Machine-learning estimates for real and hypothetical materials (not calculations)

With ML-r2SCAN+rVV10 with HSE06 band edges, we obtain for the Ru(0001)/BP(110) interface a Schottky barrier to the conduction band of 1.39 eV.